Estimates for ideal, clean interfaces

tetragonal Zr₉S₂(101)/orthorhombic Si₂N₂O(100) junction; ML-estimated r2SCAN+rVV10 (remark: this method failed a lab check: work of separation); work of separation 3.59 J/m^2
Pt₃Sn(111) on B-terminated VB₂(0001) (aluminium diboride structure); ML-estimated r2SCAN+rVV10 (remark: this method has passed no lab check, and failed one on pairs that react); work of separation 2.86 J/m^2
cubic YPd₃(111)/cubic Au(110) junction; ML-estimated r2SCAN+rVV10; work of separation 2.76 J/m^2
Pnma ThS2(100) on Pm-3m BaZrO3(110); ML-estimated r2SCAN+rVV10; work of separation 1.14 J/m^2
orthorhombic TaB(010)/tetragonal BaS₃(001) junction; ML-estimated r2SCAN+rVV10 (remark: this method failed a lab check: work of separation); work of separation 3.38 J/m^2
Rh(111) on HfGeO₄(112) (scheelite structure); ML-estimated r2SCAN+rVV10 (remark: this method failed a lab check: a work of adhesion's change between two substrates); work of separation 2 J/m^2
orthorhombic BaPd(010)/orthorhombic ZnO₂H₂(010) junction; ML-estimated r2SCAN+rVV10 (remark: this method failed a lab check: work of separation); work of separation 1.47 J/m^2
cubic PrH₂(110)/cubic VRh₃(100) junction; ML-estimated r2SCAN+rVV10; work of separation 2.97 J/m^2
hexagonal RhTe(101̄0)/trigonal SrMg₂Sb₂(0001) junction; ML-estimated r2SCAN+rVV10 (remark: this method failed a lab check: work of separation); work of separation 0.58 J/m^2
monoclinic Nb₂O₅(100)/orthorhombic Ca₂Ga₂O₅(010) junction; ML-estimated r2SCAN+rVV10; work of separation 1.28 J/m^2
hexagonal Ti₂GaN(0001)/tetragonal TiAlN₂(001) [rock salt (100)] junction; ML-estimated r2SCAN+rVV10; work of separation 3.2 J/m^2
tetragonal Bi₂O₂Se(103)/cubic RbGeI₃(110) junction; ML-estimated r2SCAN+rVV10; work of separation 0.23 J/m^2
hexagonal WC(101̄0)/cubic Y₂C₃(100) junction; ML-estimated r2SCAN+rVV10; work of separation 3.04 J/m^2
cubic Pd(100)/hexagonal Zr₅Si₃(101̄1) junction; ML-estimated r2SCAN+rVV10; work of separation 4.69 J/m^2
tetragonal Fe₂B(211)/cubic YbPd(111) junction; ML-estimated r2SCAN+rVV10; work of separation 2.58 J/m^2
tetragonal FePt(001)/cubic MgS(100) junction; ML-estimated r2SCAN+rVV10 (remark: this method failed a lab check: work of separation); work of separation 1.44 J/m^2
cubic YbIn(111)/tetragonal FePt(101) junction; ML-estimated r2SCAN+rVV10; work of separation 2.63 J/m^2
Y(0001) on MoB₂(101̄4) (rhombohedral MoB₂ structure); ML-estimated r2SCAN+rVV10 (remark: this method has passed no lab check, and failed one on pairs that react); work of separation 3.62 J/m^2
W(110) (Pm3̄n)/orthorhombic BaI₂(100) junction; ML-estimated r2SCAN+rVV10 (remark: this method failed a lab check: work of separation); work of separation 0.88 J/m^2
orthorhombic K₂S₃(100)/tetragonal AlInAs₂(100) [zincblende (110)] junction; ML-estimated r2SCAN+rVV10; work of separation 0.88 J/m^2
cubic ZrB₁₂(110)/orthorhombic ScGe(001) junction; ML-estimated r2SCAN+rVV10; work of separation 2.84 J/m^2
Cmcm SrSn(010) on Pm-3m TmAu(111); ML-estimated r2SCAN+rVV10; work of separation 1.41 J/m^2
cubic TiRu(110)/hexagonal GaS(0001) junction; ML-estimated r2SCAN+rVV10 (remark: this method failed a lab check: work of separation); work of separation 1.29 J/m^2
cubic TiRe(100)/cubic YAg(111) junction; ML-estimated r2SCAN+rVV10; work of separation 3.69 J/m^2
cubic K(100)/monoclinic AlNbO₄(201̄) junction; ML-estimated r2SCAN+rVV10 (remark: this method failed a lab check: work of separation); work of separation 0.89 J/m^2
tetragonal Pt₂Si(101)/monoclinic NbSe₃(001) junction; ML-estimated r2SCAN+rVV10; work of separation 1.09 J/m^2
cubic NdCd(110)/orthorhombic ScSi(001) junction; ML-estimated r2SCAN+rVV10; work of separation 1.91 J/m^2
cubic LaCd(111)/monoclinic HfSe₃(001) junction; ML-estimated r2SCAN+rVV10 (remark: this method failed a lab check: work of separation); work of separation 2.13 J/m^2
Rh(111) on CoSi₂(110) (fluorite structure); ML-estimated r2SCAN+rVV10 (remark: this method has passed no lab check, and failed one on pairs that react); work of separation 4.64 J/m^2
orthorhombic Pd₇Se₄(100)/cubic HoHg(110) junction; ML-estimated r2SCAN+rVV10; work of separation 2.89 J/m^2
Pm-3m HfIr3(111) on Ibam SiS2(100); ML-estimated r2SCAN+rVV10 (remark: this method failed a lab check: work of separation); work of separation 2.29 J/m^2
tetragonal HfH₂(101)/orthorhombic Pd₃Te₂(010) junction; ML-estimated r2SCAN+rVV10; work of separation 2.01 J/m^2